# Surrogate-model predictions for possibly hypothetical materials

With ML-DFT (r2SCAN), we obtain for a neutral C vacancy defect (VC) in Zr2TiC3 (zirconium titanium carbide) (P-3m1) (in the carbon-rich limit) a ΔE_f of 0.6 eV.
With ML-r2SCAN with HSE06 band edges, we obtain for Ga incorporated on the Zn sublattice (GaZn) in ZnWO3F2 (Cmcm) (remark: further charges may be stable) an ε(+/0) − E_v of 4.4 eV.
With ML-r2SCAN+rVV10, we obtain for TiOF2 (Pca21) (remark: without LO-TO splitting) a top zone-centre optical mode of 887 cm-1.
Calculations on CuZnWO6 (P42nm) with ML-r2SCAN+U yield a formation energy from the elements of -1.4 eV atom⁻¹.
With an ML model of a dielectric-dependent hybrid + spin-orbit coupling, we obtain for the β-Al1.5In0.25Ga0.25O3/β-AlGaO3 heterojunction (substrate: β-Al1.25Ga0.75O3(001)) (remark: this method failed a lab check) a valence-band offset (first layer minus the second layer) of -0.1 eV.
With an ML model of the study of adsorption in HSE06 (starting from r2SCAN+rVV10's structures), we obtain for the (0 0 1) surface of Ag2CdSnSe4 (silver cadmium tin selenide) (Pc) an adsorption energy E_ads of S at the HSE06 level of 1.0 eV.
Calculations on K3CuO2 (potassium copper oxide) (Pbcn) with ML-r2SCAN+U yield a formation energy from the elements of -1.2 eV atom⁻¹.
With ML-hybrid DFT (HSE06), we obtain for CoSnTa2O8 (cobalt tin tantalum oxide) (Immm) a predicted band gap of 3.5 eV.
With ML-DFT (r2SCAN), we obtain for Fe3Si2SnBi6Se7 (P2_1/m) a Drude plasma frequency of 1.7 eV.
With ML-DFT (r2SCAN), we obtain for NaTi12B6O6N6 (P-62m) a modulus of rigidity (G) of 73 GPa.
Calculations on Sr2TeS (P3m1) with ML-r2SCAN and r2SCAN+rVV10 yield a high-frequency dielectric constant of 4.7.
With ML-hybrid DFT (HSE06), we obtain for a N vacancy defect (VN) in C8H7NO3S (P2_1/m) (remark: further charges may be stable) an ε(0/-) − E_v of 3.1 eV.
Calculations on Cu8BiSb7Au16O32 (P-1) with ML-DFT (r2SCAN) (remark: without LO-TO splitting) yield a top zone-centre optical mode of 725 cm-1.
With ML-hybrid DFT (HSE06), we obtain for LiMnFeO4 (lithium manganese iron oxide) (Imma) a high-frequency dielectric constant of 4.9.
With ML-r2SCAN+U and HSE06, we obtain for KBaFeO3 (potassium barium iron oxide) (Cmce) a static dielectric constant ε_0 of 14.
With ML-DFT (r2SCAN), we obtain for a WPd gate electrode on amorphous SiO2 (remark: a learned potential made the glass) an unrelaxed work of separation of 0.6 J/m^2.